Surrogate-model predictions

TiC, Sr_C bound to a nearest-neighbour C vacancy, rock-salt; ML-predicted r2SCAN; diffusion barrier: 4.39 eV
CdTe in F-43m, Hf interstitial in the +4 charge state, zinc-blende; ML-estimated r2SCAN; long-range migration barrier: 1.42 eV
Y2O3 in Ia-3, vacancy-mediated hafnium diffusion, bixbyite, on Y's site, paired with a vacancy of Y, charge -2; ML-predicted r2SCAN; diffusion barrier: 3.17 eV
LaAlO3, diffusing Cr interstitials with charge 0, rhombohedral; ML-HSE06; migration enthalpy: 1.52 eV
GeO2, Sb_i in charge state -1, α-quartz; ML-r2SCAN; hopping barrier for long-range diffusion: 0.92 eV
AlAs in F-43m, O migration by the interstitial mechanism, zinc-blende, charge -2; ML-r2SCAN; hopping barrier for long-range diffusion: 2.01 eV
TiSi2 in Fddd, Cl migration by the vacancy mechanism, C54, on Si's site, paired with a vacancy of Si; ML-predicted r2SCAN; migration barrier: 1.13 eV
NiSi2 in Fm-3m, Mo_Si with a neighbouring V_Si, fluorite-type; estimated r2SCAN; kinetic barrier to long-range diffusion: 1.79 eV
MgO, Y on the Mg site paired with a Mg vacancy in the -1 charge state, rock-salt; surrogate r2SCAN; long-range migration barrier: 2.72 eV
wurtzite ZnO, Mn(i), q = 0; ML-estimated r2SCAN; migration barrier: 0.52 eV
zinc-blende ZnTe, As on interstitial sites in charge state +3; ML-predicted r2SCAN; migration enthalpy: 1.23 eV
HfO2, Fe_i [+3], monoclinic; ML-r2SCAN; migration barrier: 3.05 eV
BN in P63/mmc, Cr migration by the interstitial mechanism, hexagonal, charge 0; ML-r2SCAN; long-range migration barrier: 0.24 eV
SiC, Cl on Si moving with a neighbouring V_Si in the +1 charge state, 4H; ML-predicted r2SCAN; rate-limiting migration barrier: 5.49 eV
bixbyite In2O3, In-site Ni with an adjacent In vacancy, q = +4; ML-estimated r2SCAN; migration enthalpy: 2.63 eV
ZnSe in F-43m, +1 state of substitutional Sb on the Zn sublattice diffusing with a Zn vacancy, zinc-blende; ML-r2SCAN; activation energy for migration: 1.86 eV
tetragonal ZrO2, Be substituting Zr and migrating via a Zr vacancy in the -6 charge state; ML-r2SCAN; migration barrier: 2.14 eV
YF3, I atom at an interstitial site with charge -1, orthorhombic; ML-predicted r2SCAN; migration enthalpy: 0.96 eV
SnO in P4/nmm, interstitial Lu atoms carrying total charge +1, tetragonal; surrogate r2SCAN; migration enthalpy: 1.01 eV
TiO2 in I41/amd, vacancy-mediated Br diffusion, anatase, on O's site, paired with a vacancy of O, charge +3; ML-predicted HSE06; migration barrier: 2.01 eV
La2O3 in P-3m1, vacancy-mediated Cl_O (V_O partner), q = +1, hexagonal; ML-predicted r2SCAN; energy barrier for diffusion (excluding formation): 2.62 eV
GaN in P63mc, interstitial Sn diffusion, wurtzite, charge 0; ML-predicted HSE06; migration enthalpy: 1.3 eV
BAs, +2 state of interstitial Be, zinc-blende; estimated HSE06; activation energy for migration: 1.34 eV
Al2O3 in R-3c, diffusing Fe interstitials in charge state +4, corundum; ML-r2SCAN; hopping barrier for long-range diffusion: 4.51 eV